{"compound": "amorphous Si-Hf-O (cation ratio Si:Hf = 95:5)", "method": "ML-r2SCAN+rVV10", "remark": "a learned potential made the glass", "formation energy per atom [eV/atom]": -3.0}
{"compound": "amorphous N57B25P9Zr9", "method": "ML-r2SCAN", "remark": "a learned potential made the glass", "formation energy per atom [eV/atom]": -1.1}
{"compound": "amorphous SiCaON (28.2 at.% Si, 8.4 at.% Ca, 60.2 at.% O and 3.2 at.% N)", "method": "ML-r2SCAN+rVV10", "remark": "a learned potential made the glass", "formation energy per atom [eV/atom]": -3.0}
{"compound": "amorphous Mo72B20Zr8 oxide", "method": "ML-r2SCAN+rVV10", "remark": "a learned potential made the glass", "formation energy per atom [eV/atom]": -2.4}